ML estimates for materials that may not exist (not first-principles results)

Compound  Symmetry  Functional  Unscreened plasma energy of free electrons [eV]
Hf-Fe-Al compound Hf₆FeAl₂  P6̄2m  ML-r2SCAN  3.32
Sr-Pd-Cu compound SrPd₈Cu₄  I4/mmm  ML-r2SCAN  3.73
zirconium copper carbide (Zr₄CuC₂)  Cmcm  ML-r2SCAN  2.75
magnesium niobium copper germanide (MgNb₇Cu₆Ge₅)  I2₁2₁2₁  ML-r2SCAN  2.03
Ba4Au2Ga  Cmmm  ML-r2SCAN  2.80
La4In3Ge8  P-3  ML-r2SCAN  2.56
yttrium cobalt rhodium germanide (Y₂CoRhGe₄)  Amm2  ML-r2SCAN  4.26
V8Mn2Fe  C2/m  ML-r2SCAN  4.22
Fe-Ru-Al compound FeRu₃Al₂  P3̄m1  ML-r2SCAN  3.84
La-Sr-Pt-Ga compound LaSrPtGa  R3m  ML-r2SCAN+rVV10  3.05
magnesium molybdenum carbide (Mg₂MoC₂)  C2/c  ML-r2SCAN  2.54
barium platinum silicide (BaPt₅Si₂)  Immm  ML-r2SCAN  4.01
La-Zr-Rh compound La₂Zr₃Rh₂  C2/m  ML-r2SCAN  3.06
Li-Co-Ni compound LiCo₂Ni₅  P4/mmm  ML-r2SCAN  5.91
K₉Ca₈Al₁₀Ge₉Os₆  P2₁/m  ML-r2SCAN  1.62
Sc-Mg-Sn compound ScMgSn₄  Immm  ML-r2SCAN  5.14